# ML estimates for known or invented materials

compound; functional; remark; electron barrier from the first layer into the second [eV]
La0.5Bi0.5Al0.75Sc0.25O3/KNbO3 heterostructure, pseudomorphic on GdScO3(001); an ML model of a dielectric-dependent hybrid + spin-orbit coupling; this method failed a lab check; -1.6
Sr0.5Pb0.5Zr0.5Sn0.5O3/CaHfO3 heterostructure, pseudomorphic on GdScO3(001); an ML model of a dielectric-dependent hybrid + spin-orbit coupling; this method failed a lab check; 1.6
PbZrxSn1−xO3 (x = 0.75)/SrSnO3 heterostructure, pseudomorphic on Ba0.5Ca0.5Hf0.5Ti0.5O3(001); an ML model of a dielectric-dependent hybrid + spin-orbit coupling; this method failed a lab check; -0.1
KNbO3/CaZrxTi1−xO3 (x = 0.75) heterostructure, pseudomorphic on SrHf0.5Ti0.5O3(001); an ML model of a dielectric-dependent hybrid + spin-orbit coupling; this method failed a lab check; 1.6
β-Al1.5In0.5O3/β-Al1.5Ga0.5O3 on β-Ga2O3(010); an ML model of a dielectric-dependent hybrid + spin-orbit coupling; this method failed a lab check; 0.7
BaTiO3/NaSbO3 heterostructure, pseudomorphic on LaAlO3(001); an ML model of a dielectric-dependent hybrid + spin-orbit coupling; this method failed a lab check; -0.6
LaGaO3/NaSbO3 heterostructure, pseudomorphic on KTa0.25Nb0.75O3(001); an ML model of a dielectric-dependent hybrid + spin-orbit coupling; this method failed a lab check; -3.2
SrZrxHf1−xO3 (x = 0.25)/PbZrO3 heterostructure, pseudomorphic on K0.5Ag0.5Ta0.25Nb0.75O3(001); an ML model of a dielectric-dependent hybrid + spin-orbit coupling; this method failed a lab check; -1.7
PbZrxTi1−xO3 (x = 0.5)/PbTiO3 heterostructure, pseudomorphic on SrHf0.5Ti0.5O3(001); an ML model of a dielectric-dependent hybrid + spin-orbit coupling; this method failed a lab check; -0.6
KNb0.25Sb0.75O3/Ba0.5Pb0.5SnO3 on BaHf0.25Ge0.75O3(001); an ML model of a dielectric-dependent hybrid + spin-orbit coupling; this method failed a lab check; 0.6
KNbO3/BaSnO3 heterostructure, pseudomorphic on PbSnO3(001); an ML model of a dielectric-dependent hybrid + spin-orbit coupling; this method failed a lab check; -0.1
β-Al0.5In0.25Ga1.25O3/β-(AlxIn1−x)2O3 (x = 0.75) heterostructure, pseudomorphic on β-AlIn0.25Ga0.75O3(−201); an ML model of a dielectric-dependent hybrid + spin-orbit coupling; this method failed a lab check; 0.7